Crystal, Space group, System, Functional, Remark, Result
Na2CaPaS4, P2/m, at 300 K, ML-r2SCAN, -, isotopically pure lattice thermal conductivity 3.4 W/(m K)
MgZrN2, R-3m, "substitutional Nb impurity at the Zr site, in the growth that favours it most", ML-r²SCAN with HSE06 band edges, further charges may be stable, formation energy with Fermi level in mid gap -0.16 eV
Ta2Cr2S3(10-14), R-3m, -, ML-r2SCAN, -, work function 4.06 eV
Na2CaNpCl8, P2/m, -, ML-r²SCAN+rVV10, -, hole mass 12.8 m_e
Ca3Y/a-Al2O3 stack, -, -, ML-r2SCAN, a learned potential made the glass, unrelaxed work of separation 3.16 J/m²
In3W2NCl10, I4/mmm, -, ML-r²SCAN+U+rVV10, -, electron effective mass 3.9 electron masses
Cu2Zn3S4(021), Cm, -, ML-r²SCAN+rVV10, -, surface energy 0.65 J/m²
Ta5Be(01-12), R3, -, ML-r²SCAN+rVV10, -, work function 4.16 eV
C28H36O2S4Ba2, P-1, -, ML-r²SCAN+rVV10, -, hole mass 8.3 m_e
cobalt(10-10)/monolayer WSi2N4 junction, -, -, ML-r²SCAN+rVV10 with HSE06 band edges, this method failed a lab check, electron barrier 0.54 eV
stack with a mixed oxide of niobium (75%) and scandium (25%) between amorphous SiO2 and amorphous HfO2, -, -, ML-r2SCAN, a learned potential made the glass; this method failed a lab check; the HfO2 is largely crystalline, threshold shift -0.144 V
YCu3Au2, P6/mmm, (0001) surface, ML-r2SCAN, -, surface energy 1.37 J/m²
TlInSiS4, Pnma, substitutional Pb impurity at the Tl site, ML-HSE06, further charges may be stable, transition level above valence band (0/-1) 2.53 eV
FrLuCuS3, Cmcm, -, ML-r²SCAN+rVV10, -, predicted band gap 0.00 eV
SmRhPt5, P4/mmm, -, ML-r2SCAN, -, phonon-limited resistivity at 300 K 20.6 μΩ cm
P63/mmc LiNbO2(0001) on I4/mmm Ba2SnO4(001), -, -, ML-r²SCAN+rVV10 with HSE06 band edges, -, valence offset (film less substrate) 3.05 eV
cobalt aluminide/zinc oxide (000-1) stack, -, -, ML-r²SCAN with HSE06 band edges, this method failed a lab check, electron barrier -0.08 eV
"TaNi2/silicon(100) stack, with B segregation", -, -, ML-r²SCAN with HSE06 band edges, this method failed a lab check, electron barrier 0.56 eV
"melt-quenched amorphous Si–Sc–O–N (29.4 at.% Si, 6.5 at.% Sc, 55.1 at.% O and 9 at.% N)", -, -, ML-r2SCAN, a learned potential made the glass, formation energy -2.72 eV/atom
NaCaMgAlS4, Pc, -, ML-PBEsol, -, formation energy -1.48 eV per atom
InGe2TaO8, I-4m2, -, ML-r2SCAN, -, electron effective mass 0.51 electron masses
AgBiO(SeO4), Cc, -, ML-r2SCAN, -, shear modulus 18.3 GPa
FeCo14Al, Amm2, -, ML-r2SCAN, -, plasma frequency 5.27 eV
iron(110)/ZrO2-terminated barium zirconate (001) interface, -, -, ML-r²SCAN+rVV10 with HSE06 band edges, -, electron barrier 1.34 eV